Estimates from a network trained on simulations for possibly hypothetical materials (not first-principles results):

| Crystal | Space group | Functional | √⟨v_F²⟩ [×10⁵ m/s] |
|---|---|---|---|
| Sb(SO4)2 | P-3m1 | ML-r²SCAN+rVV10 | 3.12 |
| Ta3AsTe3 | P63/m | ML-r2SCAN | 2.92 |
| ScZrO2 | P4/mmm | ML-r2SCAN | 6.72 |
| Ta2PdN2 | I4/mmm | ML-r2SCAN | 5.44 |
| BaCo3NiIr5 | P321 | ML-r2SCAN | 2.49 |
| Ba12FeIr5 | C2/m | ML-r²SCAN+rVV10 | 2.81 |
| GaAu8Rh2 | P-1 | ML-r2SCAN | 5.31 |
| Sc6UNb4Al3Pt2 | P4/mmm | ML-r2SCAN | 2.59 |
| InCu3Pd4PtAu3 | P4_2/m | ML-r2SCAN | 7.58 |
| Nb4VZnSn | P3m1 | ML-r2SCAN | 2.55 |
| BaOs4C4 | P4_2/n | ML-r2SCAN | 2.45 |
| SrMgRh2Ge2 | P4mm | ML-r2SCAN | 4.77 |
| Sc4Rh2PdAs | R-3m | ML-r2SCAN | 5.13 |
| TiV4GeB2 | I4/mcm | ML-r2SCAN | 2.49 |
| Li3Pd4 | R-3 | ML-r2SCAN | 4.03 |
| ZnIn2 | P4/nmm | ML-r2SCAN | 13.6 |
| CrAs | P6_3/mmc | ML-r2SCAN | 4.21 |
| LaCoUS3 | Cmcm | ML-r2SCAN | 1.89 |
| YGa6Al5 | P4/nmm | ML-r2SCAN | 9.3 |
| Hf2TaMnPdRu | P1 | ML-r2SCAN | 2.61 |
| HfNbCSi | C2/m | ML-r2SCAN | 4.97 |
| YPt6Al | P4/mmm | ML-r2SCAN | 3.99 |
| Ba15Ca5Mg2Cu4Ni12 | Cmmm | ML-r2SCAN | 2.32 |
| Zn2Ga3Hg6Pd10Au9 | P-3m1 | ML-r2SCAN | 8.4 |